Approximate values: calculated results with some random noise added.

For a Ti₃Sb/6H-SiC (0001) Schottky junction (remark: this method failed its lab check), the approximate r2SCAN with HSE06 band edges Schottky barrier height for holes is 1.92 eV.
For In_Ge or In_Si at the interface between Si and the Si₀.₇₅Ge₀.₂₅(001) substrate (1.66×10¹⁴ atoms/cm²) (remark: the alloy is an ordered stand-in), approximate DFT-r2SCAN gives the energy to transfer the dopant from the Si₀.₇₅Ge₀.₂₅ interior to the interface as -0.01 eV.
For the E_seg (from bulk Si) of Bi replacing Ge or Si at the interface between Ge and the Si(111) substrate (1.95×10¹⁴ atoms/cm²), approximate DFT-HSE06 yields 0.0 eV.
Applied to the Hf–Y complex (Hf_Al–Y_Al) in corundum (Al₂O₃), approximate DFT-HSE06 gives the association energy for neutral pair from neutral constituents (positive if bound) as 0.6 eV.
If approximate DFT-HSE06 is used for the B–vacancy complex (B_Si–V_C) in 4H-SiC, the resulting association energy for neutral pair from neutral constituents (positive if bound) is about 2.8 eV.
As for Si on Sc's site next to a vacancy of O in cubic Sc2O3 (Ia-3), the metastable trap depth Ec − Et (+1/0) with approximate DFT-HSE06 comes out at 1.18 eV.
Approximate DFT-r2SCAN | substitutional As on Ge or Si sites at the Ge/Si₀.₂₅Ge₀.₇₅(001) interface (1.59×10¹⁴ atoms/cm²) (remark: the alloy is an ordered stand-in) | energy on the Ge site in the third Si₀.₂₅Ge₀.₇₅ atomic layer relative to the main interface site | about 0.00 eV
Evaluating the energy on the Ga site in the eighth atomic layer of GaAs relative to the main interface site for Al in place of Ga or In at the interface of In0.5Ga0.5P on GaAs(001) (1.56×10¹⁴ per cm²) with approximate DFT-r2SCAN gives about 0.06 eV.
At the approximate DFT-r2SCAN level, the trap level Et − Ev (−2/−3) for the Ga–Ti complex (Ga_Hf–Ti_Hf) in ordered Hf₀.₅Zr₀.₅O₂ (Pc, #7, chemically ordered alloy) is 4.4 eV.
